Surrogate-model predictions

According to ML-predicted r2SCAN+rVV10, the cubic Pd3Sn(100)/hexagonal SrAs(10-10) interface (remark: this method failed a lab check: work of separation) has a W_sep of 2.31 J/m2.
At the ML-predicted r2SCAN+rVV10 level, Al2SiO5(001) (andalusite structure) with a K(110) overlayer (remark: this method failed a lab check: a work of adhesion's change between two substrates) shows a W_sep of 0.74 J/m2.
At the ML-predicted r2SCAN+rVV10 level, the orthorhombic MgSiN2(100)/orthorhombic CsO(011) interface shows a W_sep of 0.63 J/m2.
According to ML-predicted r2SCAN+rVV10, Fm-3m Au(100) on R-3m NaHF2(01-12) (remark: this method failed a lab check: work of separation) has a W_sep of 0.33 J/m2.